To the reader: each result here is what a machine-learned model estimates the named functional would give, not a calculation or measurement. Some random noise has been added.

For anatase TiO2 with As substituting for O sitting right next to substitutional Bi on the O site, we find the ML-predicted HSE06 pair binding strength (energy by which the neutral pair lies below its separate neutral constituents) to be 1.9 eV.
For Ca-ended orthorhombic perovskite-type CaTiO3(010) covered first with 2.6 atoms of H per square nanometre and then with Ag(111) (remark: this method failed a lab check: a work of adhesion's change between two substrates), we find the ML-predicted r2SCAN+rVV10 work of separation to be 0.9 J/m2.
Q: What is the ML-predicted r2SCAN work of separation (relaxed, with the impurity staying on whichever surface gives the lower energy) for the Au(001)/HfSiO4(100) (zircon structure) boundary decorated with a sheet density of 2.6e14 O atoms per cm² (remark: not checked against measurements)? A: 0.8 J/m².
Turning to the Ni2Ge/Si(110) heterointerface hosting the B_i defect (remark: an idealized interface), the ML-predicted r2SCAN interfacial segregation energy (energy at the preferred interface site, taking the semiconductor interior as zero) amounts to -3.4 eV.
Within ML-predicted HSE06, the neutral-pair binding energy (positive when the pair is more stable than its separate neutral parts) for an adsorbed H atom and an extra Nb atom on the monolayer side by side in monolayer MoSe2 comes to about 1.3 eV.
The pair binding energy that ML-predicted HSE06 assigns to the Ni interstitial and a substitutional Sr atom in adjacent positions in the silicon lattice (remark: all defects neutral) is 2.3 eV.
System: the Ir(111)-on-CaSnO3(001) (orthorhombic perovskite structure) interface carrying an amount of H equivalent to 0.64 ML (remark: this method failed a lab check: a work of adhesion's change between two substrates); functional: ML-predicted r2SCAN+rVV10; relaxed interfacial work of separation: 0.96 J/m2.
The ML-predicted r2SCAN+rVV10 prediction for the interfacial work of separation of a film of Sc(0001) on TiSi-ended Mn5Si3-type Ti5Si3(0001) with Al impurities at 1.0e15 cm⁻² at the interface (remark: this method has passed no lab check, and failed one on pairs that react) is 2.9 J/m2.
With exchange and correlation described by ML-predicted r2SCAN, the work of separation (relaxed separated slabs minus the joined interface, per unit area, with the impurity on its preferred side) for LaAlO3(10-14) (rhombohedral perovskite structure) coated with W(110), with 9.9 Al atoms per square nanometre at the boundary (remark: not checked against measurements) is about 1.40 J/m².
Within the ML-predicted r2SCAN approximation, the impurity-modified work of separation for the Nb(110)/V2C(111) (ζ-Fe2N structure) stack with 12.3 atoms/nm² of Mn between the layers (remark: not checked against measurements) takes the value 4.84 J/m².
The entry for the complex formed when one C atom in an interstitial position joins a monovacancy with one Te substituted in its first shell in silicon records the ML-predicted HSE06 sequential binding energy (energy with which the preformed neutral cluster holds one further neutral interstitial) as 4.56 eV.
Result for Bi(0001) in contact with MgB-ended aluminium diboride-type MgB2(10-14) across an interface containing F at 5.8 atoms per nm² (remark: this method has passed no lab check, and failed one on pairs that react), ML-predicted r2SCAN+rVV10 level, relaxed separation work (lower of the values for leaving the impurity on the film or on the substrate): 0.46 J/m².
Entry for a monovacancy with three Zn and one Sn substituted in its first shell in Si (Fd-3m): ML-predicted HSE06 total binding energy (energy released on assembling the neutral cluster from isolated neutral defects) = about 6.4 eV.
Modelling Hf at an interstitial site held at a vacancy whose nearest neighbours include two Te in Si with ML-predicted HSE06, one finds that the incremental binding energy (separate cluster and interstitial minus the combined complex, all neutral) is about 2.1 eV.
